Machine-learning estimates, not calculations

- 2H-WSe2 in P63/mmc, Al on W's site next to P on Se's site: surrogate hybrid DFT (HSE06) Eb for (Al_W-P_Se)[-] from Al_W[0] + P_Se[-] (energy released on pairing) 0.29 eV
- zinc-blende gallium phosphide, O in an interstitial position neighboring an As atom occupying a Ga lattice site (Oᵢ–As_Ga): estimated hybrid DFT (HSE06) Eb for (As_Ga-Oᵢ)[0] from As_Ga[0] + Oᵢ[0] (energy released on pairing) 0.35 eV
- cubic boron nitride, Sn atom occupying a B lattice site neighboring a Br atom occupying a N lattice site (SnB–BrN): estimated hybrid DFT (HSE06) Eb for (Br_N-Sn_B)[-] from Br_N[0] + Sn_B[-] (energy released on pairing) 1.67 eV
- tungstenite (tungsten disulfide) in #194, Be atom occupying a W lattice site neighboring a B atom occupying a W lattice site (BeW–BW): estimated hybrid DFT (HSE06) Eb for (B_W-Be_W)[-] from B_W[-] + Be_W[0] (energy released on pairing) 0.64 eV
- monoclinic zirconia in #14, Sn atom occupying a Zr lattice site neighboring a Ba atom occupying a Zr lattice site (SnZr–BaZr): estimated hybrid DFT (HSE06) Eb for (Ba_Zr-Sn_Zr)[2-] from Ba_Zr[2-] + Sn_Zr[0] (energy released on pairing) 0.38 eV
- wurtzite gallium nitride in #186, Sr atom occupying a Ga lattice site neighboring a Nb atom occupying a Ga lattice site (SrGa–NbGa): ML-hybrid DFT (HSE06) Eb for neutral defects (energy released on pairing) 2.78 eV
- zinc-blende GaSb in F-43m, interstitial Mn next to interstitial Na: ML-hybrid DFT (HSE06) Eb for (Mnᵢ-Naᵢ)[+] from Mnᵢ[0] + Naᵢ[+] (energy released on pairing) 0.17 eV
- cassiterite (tin dioxide), Cu in an interstitial position neighboring a Ca atom occupying a Sn lattice site (Cuᵢ–Ca_Sn): estimated hybrid DFT (HSE06) Eb for (Ca_Sn-Cuᵢ)[2+] from Ca_Sn[0] + Cuᵢ[2+] (energy released on pairing) 1.58 eV
- quartz (silica) in #154, Li in an interstitial position neighboring an Al atom occupying a Si lattice site (Liᵢ–Al_Si): surrogate hybrid DFT (HSE06) Eb for neutral defects (energy released on pairing) 7.39 eV
- β-Ga2O3 in C2/m, Cl on O's site next to Te on O's site: ML-estimated hybrid DFT (HSE06) Eb for (Cl_O-Te_O)[3+] from Cl_O[+] + Te_O[2+] (energy released on pairing) -0.29 eV
- InGaZnO₄ (IGZO) in #10, Ta atom occupying a Ga lattice site neighboring an Al atom occupying a Ga lattice site (TaGa–AlGa), an ordered alloy: ML-hybrid DFT (HSE06) Eb for (Al_Ga-Ta_Ga)[2+] from Al_Ga[0] + Ta_Ga[2+] (energy released on pairing) 0.08 eV
- cubic yttrium oxide, Cu in an interstitial position neighboring a Mg atom occupying an Y lattice site (Cuᵢ–Mg_Y): ML-hybrid DFT (HSE06) Eb for (Mg_Y-Cuᵢ)[0] from Mg_Y[-] + Cuᵢ[+] (energy released on pairing) 0.77 eV
- baddeleyite-type hafnium oxide, Ni in an interstitial position neighboring a Nb atom occupying a Hf lattice site (Niᵢ–Nb_Hf): ML-estimated hybrid DFT (HSE06) Eb for (Nb_Hf-Niᵢ)[3+] from Nb_Hf[+] + Niᵢ[2+] (energy released on pairing) -0.31 eV
- 2H-aluminum nitride, Y atom occupying an Al lattice site neighboring a Sc atom occupying an Al lattice site (YAl–ScAl): ML-hybrid DFT (HSE06) Eb for neutral defects (energy released on pairing) -0.06 eV
- zinc-blende GaAs in F-43m, Sn on Ga's site next to Sr on Ga's site: ML-estimated hybrid DFT (HSE06) Eb for (Sn_Ga-Sr_Ga)[0] from Sn_Ga[+] + Sr_Ga[-] (energy released on pairing) 0.27 eV
- bixbyite In2O3 in Ia-3, La on In's site next to Mn on In's site: ML-estimated hybrid DFT (HSE06) Eb for (La_In-Mn_In)[2+] from La_In[0] + Mn_In[2+] (energy released on pairing) 0.22 eV